Predictions of a model fitted to DFT for real and hypothetical materials.

Sr₂HfBiO₆ [P2₁/c, no. 14]
functional: ML-r2SCAN
phonon free energy at 600 K: -102 meV atom⁻¹

Zr₂Se₃ [Pbcn, no. 60]
functional: ML-r2SCAN
phonon free energy at 600 K: -165 meV atom⁻¹